amorphous Te₀.₅₆Hf₀.₂₇Al₀.₁₇O₁.₉₁
functional: ML-r2SCAN with HSE06's shift
remark: a learned potential made the glass; this method failed a lab check
predicted Tauc gap: 3.85 eV

triclinic La₄Gd₄Cu₄ZrTiO₂₀ (space group P1̄)
functional: ML-HSE06, on the structure from r2SCAN+U
electronic permittivity: 4.69